Estimates, from a fitted model

# ML-estimated coefficient of linear thermal expansion [10⁻⁶/K]; ML-estimated formation energy [eV/atom]; ML-estimated highest optical phonon frequency [meV]; ML-estimated modulus of elasticity [GPa]; ML-estimated thermal conductivity κ [W/m·K]
TiV2Al, 9.4 -0.22 43.2 155 21.5
Ta2Ti2O9, 4.4 -3.16 113 225 2.87
CoIr2O4 (Fd-3m), 6.1 -0.96 80.5 164 8.9
Rb5Sb3Ge (P2_1/c), 31.1 -0.48 28.0 18.9 0.67
ScGaF6 (Fm-3m), 2.6 -3.61 81.4 119 6.0
In0.2Li0.8 (Im-3m), 37.1 -0.21 46.0 23.4 34.8
Ga0.92Sc0.08N, 4.6 -0.80 88.5 244 23.7
Sn4Ni, 16.9 -0.16 22.4 85 30.2